# Surrogate-model predictions for real and hypothetical materials (not first-principles results)

When I4/mmm NbGa3(101) on P-4m2 CdZnTe2(100) [zincblende (110)] is calculated with ML-r²SCAN+rVV10 with HSE06 band edges (remark: this method failed a lab check), the n-type Schottky barrier height is 0.59 eV.
We ran ML-r²SCAN+rVV10 with HSE06 band edges on Pm-3m YAg(100) on F-43m ZnS(110), fit 2 (remark: this method failed a lab check) and found that its n-type Schottky barrier height is 0.98 eV.